Estimates, from a fitted model

Table. ML-estimated energy gap [eV].
CaCl1.4Br0.6 7.0
Zr0.7Ti0.3S2 (zirconium titanium sulfide) 1.2
Cs4Hg3PbBr12 (cesium mercury lead bromide) (Pnma, No. 62) 2.6
CI0.1Br2.9 3.1
BiCuSeCl2 1.2
Al0.95In0.05N (aluminum indium nitride) 5.4
Ba2As2H4O9 (P2_1/c, No. 14) 5.2
CsPbI2.26Cl0.74 2.0
MnHgTe2 (manganese mercury telluride) 0.8
CdMn2Se4 (cadmium manganese selenide) 1.4
Cs2SnBr2.86Cl3.14 (Fm-3m, No. 225) 3.6
La(BrO3)3 (P63) 5.3
GaLiSn0.2S1.8 (gallium lithium tin sulfide) 3.1
Ga1.66Sb0.34S0.3 0.77
Sr2ZnSi0.2Ge1.8O7 5.1
RbSbAs2Se6 1.5
Ba3Dy1.2Yb0.8O5Cl2 3.5
KN2Nb 2.3
SnSe0.52S0.48 1.0
CuSn4Mo3O16 (copper tin molybdenum oxide) 1.9
Cd5Ga2Se8 (cadmium gallium selenide) 1.9
Be3P2 (beryllium phosphide) 1.6
Ba2ZrTeRuO8 1.6
NaB3As2Se10 2.1